{"formula": "LaMo6Te8", "sg": "C2/m", "xc": "ML-r2SCAN+rVV10", "wavelength of the dip in reflectivity [nm]": 498}